Surrogate-model predictions

formula; method; remark; ideal work of separation [J/m²]
V(110)–MnP-type PtSi(111) interface; surrogate r2SCAN+rVV10; this method has passed no lab check, and failed one on pairs that react; 4.25
tetragonal TaAs(101)/rhombohedral GeTe(11-20) interface; surrogate r2SCAN+rVV10; this method failed a lab check: work of separation; 1.42
fcc Cu(110)/orthorhombic ScAlN₂(100) [wurtzite (11-20)] interface; surrogate r2SCAN+rVV10; this method failed a lab check: work of separation; 1.9
R-3m Y2C(0001) on Pm-3m TbHg(110); surrogate r2SCAN+rVV10; -; 2.05
hexagonal Hf₂S(10-12)/β-Co(100) interface; surrogate r2SCAN+rVV10; -; 3.73
Ir(001)–V-ended 211 MAX-type V₂AlC(0001) interface; surrogate r2SCAN+rVV10; this method has passed no lab check, and failed one on pairs that react; 6.6
Fm-3m PtSn2(111) on Pm-3m Fe4N(110); surrogate r2SCAN+rVV10; -; 2.3
Pm-3m Ba3SnO(100) on R-3m SmSI(0001); surrogate r2SCAN+rVV10; this method failed a lab check: work of separation; 0.87